Surrogate-model predictions

Compound, Method, Ideal work of separation (W_sep) [J/m2]
LaNi₂ (110)/TaB₂ (101̄1) interface, ML-estimated r2SCAN+rVV10, 3.18